Estimates, from a fitted model

# ML-estimated energy gap [eV]
Na<sub>2</sub>CdSi<sub>2</sub>S<sub>6</sub> is 3.26
Na<sub>0.15</sub>Li<sub>1.85</sub>GePb<sub>2</sub>O<sub>4</sub> is 3.07
Cu<sub>2</sub>Al<sub>2</sub>Te<sub>3</sub>S is 2.28
Ba1.92Mg0.08As2Se5 [P21] is 1.44
EuGa<sub>1.8</sub>Tl<sub>0.2</sub>ClO<sub>4</sub> is 2.70
Cs<sub>2</sub>TaAgSe<sub>4</sub> [P-42m, tetragonal] is 2.25
NbCu<sub>3</sub>O<sub>4</sub> is 1.80
CdIn<sub>4</sub>Sb<sub>4</sub>Se is 0.33
GdAgTe<sub>2</sub> is 1.10
VGaFe4B6O17 is 2.25
Bi3.2As0.8Se3S3 is 0.93
Be<sub>0.25</sub>Zn<sub>0.75</sub>SiAs<sub>2</sub> is 1.81
ZnSiAg<sub>2</sub>Te<sub>3</sub>S is 1.78
Sr<sub>0.01</sub>Ba<sub>0.99</sub>LiP is 1.64
Cs<sub>1.2</sub>Ca<sub>3</sub>S<sub>4</sub>Ag<sub>0.8</sub>O<sub>16</sub> is 4.15
Li<sub>3</sub>Zn(BO<sub>2</sub>)<sub>5</sub> is 4.69
LiCoNO4 is 3.24
CdS<sub>0.92</sub>Te<sub>0.08</sub> is 2.20
Ag2 Cs1 Nd1 S3 [Pnma] is 2.37
Sr<sub>5</sub>GdTaAsO<sub>4</sub> is 0.79
BaAs3 is 0.81
ZrS<sub>0.56</sub>Se<sub>1.44</sub> [P-3m1, trigonal] is 1.25
KGaTe<sub>2</sub> is 1.65
BaNaSb<sub>0.6</sub>As<sub>0.4</sub> is 1.02